# Estimates from a network trained on simulations for known or invented materials

At the ML-r2SCAN meta-GGA level, glassy (Zn₀.₇₂Ba₀.₁₇Mg₀.₁₁)O (remark: a learned potential made the glass) shows a static dielectric constant ε_0 of 12.6.

At the ML-r2SCAN meta-GGA level, amorphous Zr66Sr34 oxide (remark: a learned potential made the glass) shows a static dielectric constant ε_0 of 18.8.

According to ML-r2SCAN meta-GGA, amorphous Si56Y31Al13 oxynitride with 34% N (remark: a learned potential made the glass) has a static dielectric constant ε_0 of 10.8.

At the ML-r2SCAN meta-GGA level, glassy zirconium germanium titanium indium oxide (Zr₀.₅₂Ge₀.₁₈Ti₀.₁₈In₀.₁₂O₁.₉₄) (remark: a learned potential made the glass) shows a static dielectric constant ε_0 of 19.5.

According to ML-r2SCAN meta-GGA, glassy tantalum zirconium magnesium oxide (Ta₀.₅₃Zr₀.₃Mg₀.₁₇O₂.₀₉₅) (remark: a learned potential made the glass) has a static dielectric constant ε_0 of 19.4.

According to ML-r2SCAN meta-GGA, glassy (Ti₀.₈Hf₀.₂)O₂ (remark: a learned potential made the glass) has a static dielectric constant ε_0 of 28.4.

According to ML-r2SCAN meta-GGA, amorphous Ti71Bi29 oxide (remark: a learned potential made the glass) has a static dielectric constant ε_0 of 32.4.

At the ML-r2SCAN meta-GGA level, glassy Se-Si-Ge (12 at.% Si and 6 at.% Ge, balance Se) (remark: a learned potential made the glass) shows a static dielectric constant ε_0 of 7.04.

According to ML-r2SCAN meta-GGA, amorphous Si59Al22Ca11B8 oxynitride with 28% N (remark: a learned potential made the glass) has a static dielectric constant ε_0 of 6.94.

According to ML-r2SCAN meta-GGA, glassy aluminum boron barium oxide (Al₀.₅₃B₀.₃₂Ba₀.₁₅O₁.₄₂₅) (remark: a learned potential made the glass) has a static dielectric constant ε_0 of 7.7.

At the ML-r2SCAN meta-GGA level, glassy As-Ba-Ge (30 at.% Ba and 17 at.% Ge, balance As) (remark: a learned potential made the glass) shows a static dielectric constant ε_0 of 17.7.

At the ML-r2SCAN meta-GGA level, glassy zinc tantalum indium oxide (Zn₀.₆₉Ta₀.₂₃In₀.₀₈O₁.₃₈₅) (remark: a learned potential made the glass) shows a static dielectric constant ε_0 of 16.0.

According to ML-r2SCAN meta-GGA, glassy N-Co-C-H (27 at.% Co, 27 at.% C and 12 at.% H, balance N, 1.873 g/cm3) (remark: a learned potential made the glass) has a static dielectric constant ε_0 of 9.9.

According to ML-r2SCAN meta-GGA, glassy tungsten magnesium oxide (W₀.₆₅Mg₀.₃₅O₂.₃) (remark: a learned potential made the glass) has a static dielectric constant ε_0 of 9.7.

According to ML-r2SCAN meta-GGA, glassy lanthanum magnesium oxide (La₀.₇Mg₀.₃O₁.₃₅) (remark: a learned potential made the glass) has a static dielectric constant ε_0 of 23.4.

According to ML-r2SCAN meta-GGA, glassy Nb₂₀.₉Si₁₁.₈O₅₀.₅N₁₆.₈ (remark: a learned potential made the glass) has a static dielectric constant ε_0 of 16.2.